| compound | functional | remark | formation energy per atom [eV/atom] |
|---|---|---|---|
| amorphous Sb59Ga41 oxide | ML-r2SCAN meta-GGA | a learned potential made the glass | -1.96 |
| amorphous aluminum silicon scandium oxide (Si/(Al+Si+Sc) = 0.32, Sc/(Al+Si+Sc) = 0.23) | ML-r2SCAN meta-GGA | a learned potential made the glass | -3.18 |
| amorphous Mg57As43 oxynitride with 32% N | ML-r2SCAN meta-GGA | a learned potential made the glass | -1.93 |
| amorphous Ga35Ge22Te35Se8 | ML-r2SCAN+D3 | a learned potential made the glass | -0.22 |
| a-SiTaYON (18.8 at.% Si, 11.3 at.% Ta, 4.1 at.% Y, 54 at.% O and 11.9 at.% N) | ML-r2SCAN meta-GGA | a learned potential made the glass | -2.63 |
| a-Se-Sb-S (13 at.% Sb and 10 at.% S, balance Se) | ML-r2SCAN+D3 | a learned potential made the glass | 0.03 |
| a-Se-Ge-Si (16 at.% Ge and 16 at.% Si, balance Se) | ML-r2SCAN+D3 | a learned potential made the glass | -0.26 |
| amorphous Sb85Al15 oxynitride with 38% N | ML-r2SCAN meta-GGA | a learned potential made the glass | -1.24 |
| a-Ge-Se-S-Sb (30 at.% Se, 28 at.% S and 12 at.% Sb, balance Ge) | ML-r2SCAN+D3 | a learned potential made the glass | -0.19 |
| amorphous As14S86 | ML-r2SCAN+D3 | a learned potential made the glass | 0.02 |
| a-S-Ge-Sb (21 at.% Ge and 13 at.% Sb, balance S) | ML-r2SCAN+D3 | a learned potential made the glass | -0.25 |
| amorphous Ga-As-Sb-Sc alloy (22 at.% As, 15 at.% Sb and 11 at.% Sc, balance Ga) | ML-r2SCAN+D3 | a learned potential made the glass | -0.54 |